Predictions of a model fitted to DFT for materials that may not exist

compound & space group & theory & surface energy [J m-2] \\
\hline
BaCo₂As₂ (100) & P4/nmm & ML-DFT-r2SCAN & 0.7 \\
Ta₁₂Nb₁₉Sn₃Pt₂ (202̄1) & P6̄m2 & ML-DFT-r2SCAN & 2.4 \\
PbGe₃O₈ (111̄) & P2 & ML-DFT-r2SCAN & 1.0 \\
Sc₃PdGa₃ (001) & C2/m & ML-DFT-r2SCAN & 1.4 \\